These calculated values have been blurred a little, so none is exact

According to approximate HSE06, one F atom in place of a host O atom in the first coordination shell of a single Ti atom replacing Al in alpha-Al2O3 has a binding energy, neutral complex from neutral partners of 2.35 eV.
According to approximate HSE06, interstitially diffusing Au in charge state +3 in HfO2 (monoclinic) has a diffusion barrier (in all three dimensions) of 4.12 eV.
At the approximate HSE06 level, Ti at a site normally held by Al and the Sc_Al substitutional defect side by side in wurtzite AlN shows a binding energy of the complex formed via Sc_Al(0) + Ti_Al(-1) → Sc_Al–Ti_Al(-1) of 0.43 eV.
At the approximate HSE06 level, the B_C-B_C pair in zinc-blende SiC shows a neutral-state association energy of 0.89 eV.
According to approximate r2SCAN, migration of interstitial indium in GaP (space group F-43m) (zinc-blende, charge +1) has a long-range migration barrier (in all three dimensions) of 1.1 eV.
At the approximate HSE06 level, S replacing a N atom in BN (space group F-43m) (remark: at or just beyond a band edge in HSE06) shows a distance of the +1/-1 level below the conduction band of -0.38 eV.
At the approximate HSE06 level, substitutional Y on the Ti sublattice beside Mg on the Ti site in anatase TiO2 shows an energy gain upon Mg_Ti(0) + Y_Ti(-1) → Mg_Ti–Y_Ti(-1) of 0.29 eV.
At the approximate HSE06 level, the -1 state of H on interstitial sites in silicon shows a migration enthalpy (in all three dimensions) of 0.5 eV.
According to approximate HSE06, Al in place of one Si atom paired with a H atom at an interstitial site in zircon, ZrSiO4 has a binding energy at E_F = the host's own trapped electron's level of 0.44 eV.
At the approximate HSE06 level, the Ga vacancy beside Mg at a Ga site in zinc-blende GaAs (remark: Mg_Ga–v_Ga(0) can rearrange into a lower defect; the host may rearrange around Mg_Ga–v_Ga(0); Mg_Ga–v_Ga can rearrange into a lower defect; v_Ga can rearrange into a lower defect) shows a E_B (neutral) of 0.68 eV.
According to approximate HSE06, N replacing a Se atom paired with a Re_W substitution in 2H-WSe2 (space group P63/mmc) (remark: the donor level of Re_W is probably too deep) has an energy gain upon N_Se(-1) + Re_W(+1) → N_Se–Re_W(0) of 0.31 eV.
According to approximate HSE06, In-site Ge with an adjacent In vacancy in the -2 charge state in bixbyite In2O3 has a migration barrier (in all three dimensions) of 2.3 eV.
According to approximate HSE06, the Ge_Si substitutional defect in the first coordination shell of the Mg-on-Si substitution in β-Si3N4 (remark: Ge_Si–Mg_Si(-2) is lower with its parts further apart) has a binding energy (positive if they attract) (Ge_Si(0) + Mg_Si(-2) → Ge_Si–Mg_Si(-2)) of -0.09 eV.
According to approximate HSE06, a vacant oxygen site in InGaZnO4 (space group P2/m) (an ordered alloy) has a (+2/0) level measured from the valence band maximum of 3.22 eV.
At the approximate HSE06 level, a complex of sulfur replacing a carbon atom and an extra, interstitial hydrogen atom in cubic diamond (C) shows an association energy for S_C(0) + H_i(-1) → S_C–H_i(-1) of 1.64 eV.
According to approximate DFT-r2SCAN, interstitial vanadium diffusion in zinc-blende CdTe (space group F-43m) (charge state +2, unpaired electrons: 3) (remark: The search reached its limit of time before it had tried every likely hop, so a lower path is likelier than usual; By the program's test, r2SCAN's top is a crossing of two electronic states, and not a smooth saddle) has a migration barrier (in all three dimensions) of 0.52 eV.